Provenance: each value below was estimated by a machine-learned model emulating the named method, and none was calculated or measured. Some random noise has been added.

If you need the pair binding energy (energy of the isolated neutral defects minus that of the neutral pair) for the 1NN complex of H at a site normally held by O with an extra Mn atom between lattice sites in α-Al2O3, surrogate HSE06 gives 3.0 eV.
Here the film-substrate work of separation (including relaxation, with the impurity remaining on the surface where it is more stable) for a layer of Au(111) on a substrate of ReO3(110) (rhenium trioxide structure) with an amount of S equivalent to 1/3 ML sandwiched between them (remark: this method has passed no lab check, and failed one on pairs that react) is given by surrogate r2SCAN+rVV10 as 0.3 J/m2.
In the surrogate r2SCAN description of the Zr5Pb3 (relaxed from COD 1522609)/Si(001) interface with Te at a site normally held by Si (remark: an idealized interface), the segregation energy (dopant energy at the best interface site minus that inside the semiconductor) is -1.9 eV.
The surrogate HSE06 neutral-pair binding energy (positive when the pair is more stable than its separate neutral parts) for a complex of Be on the Si sublattice and Bi on the C sublattice at nearest-neighbour separation in SiC (F-43m) is 4.36 eV.
The short answer is that the surrogate r2SCAN film-substrate work of separation (including relaxation, with the impurity remaining on the surface where it is more stable) for the Ni(111)/zircon-type ZrSiO4(101) interface after the addition of 3.4e14 atoms/cm² of F (remark: not checked against measurements) is 0.75 J/m2.
With the surrogate HSE06 functional, the association energy (energy released on pairing, with all species neutral) for a single Ru atom replacing Al as a nearest neighbour of a single Zr interstitial in AlN (P63mc) works out to 4.0 eV.
For the binding energy (separated minus paired, all defects neutral) for a complex of one vanadium atom in an interstitial position and an extra F atom between lattice sites at nearest-neighbour separation in silicon, the surrogate HSE06 value is 0.97 eV.
Here the relaxed work of adhesion for CoAl(110) bonded to MoB2(10-14) (rhombohedral MoB2 structure) with 1.1e15 O atoms per square centimetre in between (remark: not checked against measurements) is given by surrogate r2SCAN as 0.80 J/m2.
With the surrogate r2SCAN functional, the dopant segregation energy (positive if the dopant prefers the semiconductor interior to every interface site) for one Na atom in an interstitial position at an interface site in the ScSb/Si(001) stack (remark: an idealized interface) works out to -1.41 eV.
The surrogate HSE06 prediction for the pair binding energy (energy of the isolated neutral defects minus that of the neutral pair) of Zn occupying one Si site and the Ta-on-Si substitution side by side in Si3N4 is 4.80 eV.
Here the segregation energy (final minus initial energy as the dopant leaves the semiconductor interior for the best interface site) for one Cr atom in an interstitial position at the Si(111) face beneath a layer of Pb (remark: an idealized interface) is given by surrogate r2SCAN as -0.54 eV.
